Surrogate-model predictions

1. LaZn5(10-10)/Ba2ZnSb2(110): ML-r2SCAN+rVV10 (remark: this method failed a lab check: work of separation) work of separation 0.99 J/m²
2. Mo3Te4(01-12)/Y2C3(110): ML-r2SCAN+rVV10 work of separation 1.59 J/m²
3. CuBS2(101)/Y2O3(110): ML-r2SCAN+rVV10 work of separation 1.38 J/m²
4. Cu2HgSiS4(110)/TbPO4(100): ML-r2SCAN+rVV10 work of separation 0.36 J/m²
5. Li2CeN2(0001)/Y3TaO7(110): ML-r2SCAN+rVV10 work of separation 1.22 J/m²
6. P213 PtAl(110) on P4/mcc NbTe4(110): ML-r2SCAN+rVV10 work of separation 1.38 J/m²
7. BaSiF6(10-10)/MnS(100): ML-r2SCAN+rVV10 work of separation 0.44 J/m²
8. Sc(0001) on a MnP-type NiSi(011) substrate: ML-r2SCAN+rVV10 (remark: this method has passed no lab check, and failed one on pairs that react) work of separation 4.03 J/m²
9. Pnma SrRuO3(010) on Pm-3m TbMg(100): ML-r2SCAN+rVV10 work of separation 5.78 J/m²
10. RbHoS2(0001)/BeTe(111)A: ML-r2SCAN+rVV10 work of separation 0.26 J/m²
11. Sr4As2O(001)/AlF3(01-12): ML-r2SCAN+rVV10 work of separation 0.59 J/m²
12. BaMg2Sb2(0001)/CsO(011): ML-r2SCAN+rVV10 work of separation 0.23 J/m²